| compound | theory | remark | electron barrier from the first layer into the second [eV] |
|---|---|---|---|
| ZnCdSe (31.25% Zn)/In0.625Ga0.375As0.625Sb0.375 heterostructure (substrate: GaSb(001)) | ML-HSE06 with spin–orbit coupling | this method failed a lab check | -0.18 |
| InGaP (37.5% In)/In0.1875Al0.4375Ga0.375P heterostructure (substrate: GaP(001)) | ML-HSE06 with spin–orbit coupling | this method failed a lab check | -0.19 |
| Ge/Al0.25Ga0.75As0.875P0.125 on Si(001) | ML-HSE06 with spin–orbit coupling | this method failed a lab check | 0.05 |
| Al0.5Ga0.5As0.25Sb0.75/In0.6875Al0.125Ga0.1875As heterostructure (substrate: AlSb(001)) | ML-HSE06 with spin–orbit coupling | this method failed a lab check | -0.93 |